Machine-learning estimates, not calculations

With ML-hybrid DFT (HSE06), we obtain for a defect pair of indium at the aluminum position and indium at the aluminum position in alpha-Al2O3 (space group R-3c) an Eb for In_Al^{0} + In_Al^{0} -> (In_Al-In_Al)^{0} (> 0 is attractive) of 0.02 eV. With surrogate hybrid DFT (HSE06), we obtain for a defect pair of sulfur at the nitrogen position and an interstitial carbon atom in wurtzite AlN an Eb for S_N^{1+} + C_i^{1+} -> (S_N-C_i)^{2+} (> 0 is attractive) of -0.67 eV. Calculations on S on O's site next to Y on Hf's site in HfZrO4 (space group Pc) (an ordered alloy) with estimated hybrid DFT (HSE06) yield an Eb for S_O^{4+} + Y_Hf^{1-} -> (S_O-Y_Hf)^{3+} (> 0 is attractive) of 0.84 eV. Calculations on a defect pair of gallium on the zinc site and strontium at the gallium position in InGaZnO4 (space group P2/m) (an ordered alloy) with ML-estimated hybrid DFT (HSE06) (remark: shallow levels aren't counted) yield an E_CBM - E(1+/0) of 2.59 eV.